* Si0.78125Ge0.21875/MgS0.8125Te0.1875 interface on GaAs(001): ML-HSE06 with spin–orbit coupling (remark: this method failed a lab check) band offset CBM(second layer) − CBM(first layer) 0.76 eV
* Al0.5625Ga0.4375As0.625Sb0.375/InP interface on GaAs0.5625Sb0.4375(001): ML-HSE06 with spin–orbit coupling (remark: this method failed a lab check) band offset CBM(second layer) − CBM(first layer) -0.65 eV
* MgS/Al0.75Ga0.25As on GaAs(001): ML-HSE06 with spin–orbit coupling (remark: this method failed a lab check) band offset CBM(second layer) − CBM(first layer) -0.12 eV
* In0.0625Ga0.9375Sb/In0.125Al0.875As0.5Sb0.5 interface on AlAs0.3125P0.6875(001): ML-HSE06 with spin–orbit coupling (remark: this method failed a lab check) band offset CBM(second layer) − CBM(first layer) -0.15 eV